Approximate values: calculated results with some random noise added.

Using approximate r2SCAN meta-GGA, we find that the transition level ε(0/2-) measured from the VBM for Be on Ga's site next to a vacancy of Ga in β-Ga2O3 (C2/m) (remark: Be_Ga–v_Ga(0) can rearrange into a lower defect; Be_Ga–v_Ga can rearrange into a lower defect) is 0.6 eV.
[approximate r2SCAN+rVV10 with HSE06 band edges] The VBO (MgO − Li₃NbO₄) for a film of B1 MgO(100) on cation-ordered rock-salt Li₃NbO₄(100) is 0.6 eV.
Turning to diffusion of the Ge(Ni)-V(Ni) complex in fcc nickel (Fm3̄m), the approximate r2SCAN meta-GGA vacancy formation energy (E_vf) amounts to 1.8 eV.
Note on the F(O)-Hᵢ associate in hafnon (hafnium(IV) silicate): metastable transition level ε(2+/1+) measured down from the CBM with approximate HSE06 hybrid DFT is 1.34 eV.
This section concerns the In₀.₁₂₅Al₀.₆₈₇₅Ga₀.₁₈₇₅N/GaN heterojunction, pseudomorphic on ZnO(101̄0) (remark: this method failed a lab check: barrier for holes), whose VBO (In₀.₁₂₅Al₀.₆₈₇₅Ga₀.₁₈₇₅N − GaN) in approximate HSE06+SOC is 0.20 eV.
In the approximate HSE06 hybrid DFT description of Hf migration by the interstitial mechanism in Si3N4 (P63/m, β-phase, charge +2, unpaired electrons: 2), the ΔE_m ([0 0 1] direction) is about 0.7 eV.
With approximate r2SCAN meta-GGA, the energy change on moving the impurity from the main interface site to the As site in the first atomic layer of GaAs for C replacing As at the interface between AlAs and the GaAs(001) substrate (1.56×10¹⁴ per cm²) is 0.29 eV.
When the Y(Ca)-Hᵢ associate in α-calcium difluoride (remark: the host may rearrange around Y_Ca–H_i(-1)) is treated with approximate HSE06 hybrid DFT, the transition level ε(0/1-) measured from the VBM is 8.89 eV.
For Co in Mo at 700 K, the lowest site segregation energy ΔE_seg expected from approximate r2SCAN meta-GGA is about -1.16 eV.
Property: minimum computed energy of the pair at 3.85 Å relative to the pair at its shortest separation (total charge -2); system: Zn on Al's site next to Zn on Al's site in α-Al2O3 (R-3c); approximate r2SCAN meta-GGA value: about -0.20 eV.
For P for Si in the film (site 24, with 7 Ti and 2 Si as neighbours) at a contact of amorphous Ti0.50Si0.50 on Si, wide sample 6, approximate r2SCAN (Ansatz, unrelaxed) gives the change in electron Schottky barrier height as 0.0 eV.
For reference, the approximate HSE06 hybrid DFT transition level ε(2-/3-) measured from the VBM for the C(Si)-V(Si) associate in 4H-carborundum (P6₃mc) (remark: C_Si–v_Si can rearrange into a lower defect) is about 2.9 eV.
Approximate r2SCAN with HSE06 band edges | a film of Ru₂Si on Si(110), with Sc segregation (remark: this method failed its lab check) | hole injection barrier | 1.44 eV
For the electron injection barrier for a film of LaPd₃ on β-Ga₂O₃(001) (remark: this method failed its lab check), the approximate r2SCAN with HSE06 band edges value is -0.13 eV.
For a system consisting of C on O's site next to N on O's site in bixbyite In2O3 (Ia-3) (remark: C_O–N_O(+5) may not be converged), the approximate r2SCAN meta-GGA transition level ε(5+/3+) measured from the VBM is about 0.1 eV.
